Provenance: each value below was estimated by a machine-learned model emulating the named method, and none was calculated or measured. Some random noise has been added.

ML-estimated r2SCAN+rVV10 | Cu(111) on B-terminated ReB<sub>2</sub>(0001) with 9.8 atoms of O per square nanometre between them (remark: this method has passed no lab check, and failed one on pairs that react) | relaxed work of adhesion | about 0.66 J m-2
System: the Mg/Ge(100) heterointerface hosting the B-on-Ge substitution (remark: an idealized interface); functional: ML-estimated r2SCAN; segregation energy (dopant energy at the best interface site minus that inside the semiconductor): -0.1 eV.
At the ML-estimated r2SCAN level, the solute segregation energy (energy with the dopant at its preferred interface site less that with it in the semiconductor) for one Cu atom in an interstitial position at an interface site in the SrO/SiGe(100) stack (remark: an idealized interface; a learned potential made the glass) is about -0.6 eV.
With the ML-estimated HSE06 functional, the Eb (neutral defects, energy cost of separating the pair) for Te on O's site next to interstitial Ag in rutile TiO2 (P42/mnm) works out to -0.7 eV.
This section concerns the O_C–O_C center in 3C-SiC, whose binding energy (positive if they attract) (between neutral defects) in ML-estimated HSE06 is 0.9 eV.
For a system consisting of In(101) bonded to Mo-terminated Mo<sub>2</sub>B(001) with O at 0.20 monolayer coverage in between (remark: not checked against measurements), the ML-estimated r2SCAN film-substrate work of separation (including relaxation, with the impurity remaining on the surface where it is more stable) is 1.7 J m-2.
For the binding energy (positive if they attract) (between neutral defects) for an aluminum–lanthanum defect pair (Alᵢ–La_{C}) in diamond (C), the ML-estimated HSE06 value is 4.0 eV.
